Surrogate-model predictions

| Compound | Theory | Remark | Work of separation [J/m²] |
|---|---|---|---|
| Cmcm NiB(010) on top of Fm-3m BaSe(100) | surrogate r2SCAN+rVV10 | this method failed a lab check: work of separation | 0.8 |
| P6/mmm FeSn(20-21) on top of R-3c GaF3(01-12) | surrogate r2SCAN+rVV10 | this method failed a lab check: work of separation | 0.6 |
| P63/mcm Ta5N6(10-10) on top of Pmc21 AlGaN2(100) [wurtzite (11-20)] | surrogate r2SCAN+rVV10 | this method failed a lab check: work of separation | 3.2 |
| Ti(0001)/Mo2C(110) interface | surrogate r2SCAN+rVV10 | this method has passed no lab check, and failed one on pairs that react | 5.2 |